Estimates, from a fitted model

# ML-estimated C_44 [GPa]; ML-estimated rigidity modulus [GPa]; ML-estimated Debye characteristic temperature [K]; ML-estimated bulk modulus [GPa]
gallium chloride (GaCl): 9, 9.7, 192, 17.6
RuS1.85O0.1: 100, 127, 532, 190
Co-Cu compound Co₀.₅₃Cu₀.₄₇: 100, 63, 396, 157
C2 Cu1 O6 Sr1: 23, 29.0, 396, 68
Mn₂.₄₃Fe₀.₄₇Ca₀.₁₂Eu₀.₂Al₁.₇₈Si₃O₁₂: 90, 94, 700, 177
dysprosium hydride (DyH₃): 48, 55, 428, 89
Mo₃Sb₄.₆Te₂.₄: 72, 60, 278, 104
scandium titanium oxide (Sc₂Ti₂O₇): 90, 96, 656, 195